{"formula": "amorphous SiO2/HfO2 with an oxide layer of 50% In and 50% Nb, at 3.6×10¹⁴ cations/cm²", "xc": "ML-r2SCAN", "remark": "a learned potential made the glass; this method failed a lab check; the HfO2 is largely crystalline", "Vth shift [V]": -0.139}